Formula; Symmetry; Case; Method; Remark; Result
β-Al1.25In0.25Ga0.5O3/β-Al0.75In0.25GaO3 on β-Ga2O3(010); -; -; an ML model of a dielectric-dependent hybrid+SOC; this method failed a lab check; valence band offset ΔE_v (positive if lower in β-Al₀.₇₅In₀.₂₅GaO₃) -0.16 eV
Mg₄Ta₂O₉; P-1, no. 2; V_O× defect, O-rich regime; ML-DFT (r2SCAN); -; E_f 6.66 eV
La0.5Y0.5Sc0.75Lu0.25O3/SrHf0.75Ti0.25O3 on GdInO3(001); -; -; an ML model of a dielectric-dependent hybrid+SOC; this method failed a lab check; conduction band offset ΔE_c (positive if lower in La₀.₅Y₀.₅Sc₀.₇₅Lu₀.₂₅O₃) -1.83 eV
a-ZnO-HfO₂-Al₂O₃-In₂O₃ (35.9 mol% HfO₂, 10.8 mol% Al₂O₃ and 9 mol% In₂O₃, balance ZnO); -; -; ML-r2SCAN+rVV10; a learned potential made the glass; Young modulus 118 GPa
Nd₂Cu₂O₅; Pbam, no. 55; -; ML-r2SCAN+U and HSE06; -; low-frequency dielectric constant 21.3
potassium deposited on germanium (111); -; -; ML-DFT (r2SCAN); -; areal energy density of the interface -0.02 J/m²
InCuF₅; Pnma, no. 62; -; ML-r2SCAN and r2SCAN+rVV10; -; optical dielectric constant 2.50
amorphous La73W14Hf13 oxide; -; -; ML-r2SCAN+rVV10; a learned potential made the glass; energy of formation -3.51 eV per atom
LaCu₂O₄; Cmmm, no. 65; (100) facet; an ML model of the study of adsorption in HSE06 (starting from r2SCAN's structures); -; HSE06 ΔE_ads(H) -1.61 eV
amorphous Sb43Ta37Hf20 oxide; -; -; ML-r2SCAN with HSE06's shift; "a learned potential made the glass; this method failed a lab check"; estimated E_g (Tauc) 4.31 eV
YRh deposited on zinc oxide (000-1); -; -; ML-r2SCAN with HSE06 band edges; this method failed a lab check; electron injection barrier 0.01 eV
Li₇YSc₇AgS₁₆; I4₁/amd, no. 141; (101) facet; ML-r2SCAN+rVV10; -; ionization potential (IP) 5.11 eV
Ca2MgAs2; Cmc2_1, #36; Sm-on-Mg substitution; ML-r2SCAN+rVV10 with HSE06 band edges; "further charges may be stable; 4f levels left out"; E(+1/0) - E_VBM 1.76 eV
Cd(0001) on ZnTiO3(0001) (ilmenite structure); -; -; ML-r2SCAN+rVV10; this method failed a lab check; interfacial work of separation 0.79 J/m²
Cs4Te3SeS10; Ia-3; -; ML-r2SCAN+rVV10; -; ΔH_f -0.61 eV per atom
KTaOS₂; P4/mmm, no. 123; -; ML-DFT (r2SCAN); -; hole mass 0.52 m_0
SrPb₄Se₅; I4/mmm, no. 139; -; ML-r2SCAN+rVV10; -; bulk elastic modulus 53 GPa
Ta2VAu; Ama2; -; ML-DFT (r2SCAN); -; Drude plasma energy ħΩ_p 2.34 eV
R-3m NaHoS2(0001) on Cmcm BaPdS2(010), fit 2; -; -; ML-r2SCAN+rVV10 with HSE06 band edges; 4f levels left out; valence band offset ΔE_v (positive if lower in BaPdS₂) -0.61 eV
Cd solute in Mo at 450 K; -; -; ML-DFT (r2SCAN); -; grain-boundary segregation free energy ΔG_seg -1.03 eV
amorphous Al0.7Mg0.3O0.82N0.35 on InGaP2; -; -; ML-r2SCAN with hybrid band edges; "a learned potential made the glass; this method failed a lab check"; conduction band offset ΔE_c (positive if lower in InGaP₂) 1.59 eV
Ga₀.₂₅Al₀.₇₅Sb/Ga₀.₁₈₇₅In₀.₈₁₂₅As, pseudomorphic on InP(001); -; -; ML-HSE06+SOC; this method failed a lab check; conduction band offset ΔE_c (positive if lower in Al₀.₇₅Ga₀.₂₅Sb) -1.02 eV
Sr₇(CN₂)₃F₈; R-3m, no. 166; -; ML-r2SCANh; -; estimated bandgap 4.98 eV
Th₂NiP₂; P6₃/mmc, no. 194; -; ML-r2SCAN+rVV10; -; modulus of rigidity 64 GPa
orthorhombic hafnium disilicide (010) contact to orthorhombic Si₂CN₄ (100); -; -; ML-r2SCAN+rVV10 with HSE06 band edges; this method failed a lab check; electron injection barrier 2.79 eV
CaDy₂Te₄; P2/m, no. 10; (30-2) facet; ML-r2SCAN+rVV10; 4f levels left out; ionization potential (IP) 5.23 eV
PbGe₃O₈; R-3, no. 148; -; ML-r2SCAN+rVV10; -; ΔH_f -1.60 eV per atom
amorphous B₀.₆Y₀.₄O₁.₅ gate dielectric on 4H-SiC; -; -; ML-r2SCAN with hybrid band edges; "a learned potential made the glass; this method failed a lab check"; conduction band offset ΔE_c (positive if lower in 4H-SiC) 1.68 eV
Re; P63/mmc; dilute Mn solute; ML-DFT (r2SCAN); -; dissolution energy from the elemental solute 0.22 eV
bismuth selenobromide (BiSeBr); P6₃mc, no. 186; -; ML-hybrid DFT (HSE06); -; optical dielectric constant 7.66
HgAl₄Sb₄S; I-4, no. 82; temperature: 300; ML-DFT (r2SCAN); -; lattice contribution to the thermal conductivity at 300 K (directional average, single isotope per element, r2SCAN + BTE) 2.65 W/m·K
RhTe on GaP(001); -; -; ML-DFT (r2SCAN); -; areal energy density of the interface 0.57 J/m²